Please note that all values here are machine-learned estimates of the indicated method's results, not actual calculations or measurements. Some random noise has been added.

At the ML-predicted HSE06 level, the binding energy (positive if they attract) (between neutral defects) for a defect pair of a substitutional phosphorus impurity at the zirconium site and interstitial silver (P_{Zr}–Ag_{i}) in zircon (ZrSiO4) is 3.5 eV.
If you need the relaxed work of adhesion for Sb(0001) on Mo-terminated SrMoO3(001) (cubic perovskite structure) with an amount of fluorine equivalent to 1.71 ML where the two meet (remark: not checked against measurements), ML-predicted r2SCAN gives about 0.09 J m-2.
In the ML-predicted r2SCAN description of substitutional sulfur on the Si site at the SiGe(001) face beneath a layer of YSi (remark: an idealized interface), the best-site segregation energy is -4.22 eV.
Evaluating the binding energy (isolated defects minus complex) for neutral pair from neutral constituents for a Zr–La defect pair (Zr_i–La_In) in bixbyite In2O3 (No. 206) with ML-predicted HSE06 gives -0.08 eV.
For the defect in Si made by adding an interstitial molybdenum atom to a vacancy with two Be on neighbouring lattice sites (remark: all defects neutral), we find the ML-predicted HSE06 binding energy of the added interstitial to be about 2.09 eV.
For reference, the ML-predicted HSE06 binding energy of the complex for neutral pair from neutral constituents (positive if bound) for the Be_{Mg}-Pd_{Mg} associate in magnesia (MgO) is 1.33 eV.
This section concerns one gold atom in an interstitial position sitting between the Rh film and the Si(111) surface (remark: an idealized interface), whose dopant segregation energy in ML-predicted r2SCAN is about -2.5 eV.
Based on ML-predicted r2SCAN+rVV10, the relaxed work of separation (cost per unit area of detaching the film, with the impurity on the more favourable face) for an overlayer of Tl(0001) on B-terminated TaB2(0001) (aluminium diboride structure) with oxygen at 13.5 atoms per nm² at the buried interface (remark: this method has passed no lab check, and failed one on pairs that react) is estimated at 1.1 J m-2.
The segregation energy (dopant energy at the best interface site minus that inside the semiconductor) obtained with ML-predicted r2SCAN for a single gold interstitial at the interface that Si(001) forms with Yb (remark: an idealized interface) is -4.2 eV.
The short answer is that the ML-predicted HSE06 interstitial binding energy (relative to the existing neutral cluster and a distant neutral interstitial, positive if bound) for an interstitial niobium atom added to a vacancy whose nearest neighbours include two Be in Si is 2.5 eV.
ML-predicted r2SCAN+rVV10 predicts the relaxed adhesion energy (work per area to split the interface, minimized over which surface keeps the impurity) for the Ag(001)/Si-terminated V3Si(111) (A15 structure) interface after the addition of 1.00 ML of carbon (remark: this method has passed no lab check, and failed one on pairs that react) to be 1.61 J m-2.
Here the binding energy (positive if they attract) (between neutral defects) for interstitial Cl next to interstitial Ta in hexagonal La2O3 (P-3m1) is given by ML-predicted HSE06 as 4.3 eV.
If ML-predicted r2SCAN+rVV10 is used for Al(001) on LiF(001) (rock salt structure) with 5.6e14 atoms/cm² of magnesium trapped beneath the film (remark: this method failed a lab check: a work of adhesion's change between two substrates), the resulting interfacial work of separation is 0.44 J m-2.
For a Co interstitial defect complexed with a Fe interstitial defect in HfSiO4 (#141), we find the ML-predicted HSE06 complex binding energy (neutral pair from neutral constituents, energy released on pairing) to be about 0.54 eV.
Our ML-predicted HSE06 estimate of the binding energy (positive if they attract) (between neutral defects) for a pair made of a magnesium substitutional on silicon and a hydrogen substitutional on silicon in zincblende SiGe (F-43m, alloy in an ordered configuration) is 0.9 eV.
Applied to a complex of a S-on-Ge substitution and a Cu interstitial in zinc blende Si₀.₅Ge₀.₅ (F4̄3m, ordered mixed crystal), ML-predicted HSE06 gives the binding energy (positive if they attract) (between neutral defects) as about 0.85 eV.
Method: ML-predicted r2SCAN; property: relaxed separation work (lower of the values for leaving the impurity on the film or on the substrate); structure: Ru(0001) deposited over 1.3e15 sulfur atoms per square centimetre on V-terminated VB2(0001) (aluminium diboride structure) (remark: not checked against measurements); value: 1.3 J m-2.
The ML-predicted HSE06 cluster binding energy (isolated neutral vacancy and dopants minus the neutral cluster) for a monovacancy with one B and one As substituted in its first shell in diamond cubic silicon (Fd-3m, no. 227) is about 2.71 eV.
